Mg₄Se₂In₅ (P3m1, trigonal) was studied in ML-r2SCAN, where its free-carrier plasma frequency equals 4.6 eV.